Estimated by a model fitted to DFT

estimated HSE06 gives Ge on Be's site next to K on Be's site in wurtzite BeO in P63mc (remark: shallow levels aren't counted) an energy of the +2/+1 transition below the conduction band bottom of 8.74 eV.
ML-predicted HSE06 gives S on O's site next to interstitial N in A-La2O3 a fixed-charge binding energy (q = -2) of 0.27 eV.
ML-estimated HSE06 gives one N atom in place of a host O atom and the Na_Ga substitutional defect side by side in β-Ga2O3 in C2/m a binding energy of the -1 complex of 0.78 eV.
ML-HSE06 predicts that Cr on interstitial sites in charge state 0 in BN (zinc-blende) has a migration barrier of 2.04 eV.